crystal & method & remark & electron barrier [eV] \\
\hline
Pnma Ru2Si(010) on P63mc AlN(0001)B, fit 2 & ML-r2SCAN+rVV10 with HSE06 band edges & this method failed a lab check & 2.48 \\
orthorhombic Zn$_2$SnO$_4$(101) [spinel (111)] with a hexagonal Mg(0001) overlayer & ML-r2SCAN+rVV10 with HSE06 band edges & this method failed a lab check & -0.37 \\
yellow TlI(010) with an orthorhombic IrGe(101) overlayer & ML-r2SCAN+rVV10 with HSE06 band edges & this method failed a lab check & 1.02 \\
Fddd TiSi2(001) on P-31m SrSb2O6(11-20) & ML-r2SCAN+rVV10 with HSE06 band edges & this method failed a lab check & 0.57 \\
monoclinic Y$_2$Si$_2$O$_7$(110) with a cubic CoSi$_2$(110) overlayer & ML-r2SCAN+rVV10 with HSE06 band edges & this method failed a lab check & 2.29 \\
chalcopyrite AgAlTe$_2$(110) with a cubic MgPd(110) overlayer & ML-r2SCAN+rVV10 with HSE06 band edges & this method failed a lab check & 0.96 \\
wurtzite-derived Zn$_2$PN$_3$(100) with a body-centered cubic Mo(110) overlayer & ML-r2SCAN+rVV10 with HSE06 band edges & this method failed a lab check & 1.88 \\
orthorhombic AlGaN$_2$(100) [wurtzite (11-20)] with an orthorhombic CoGe$_2$(110) overlayer, lattice match 3 & ML-r2SCAN+rVV10 with HSE06 band edges & this method failed a lab check & 1.97 \\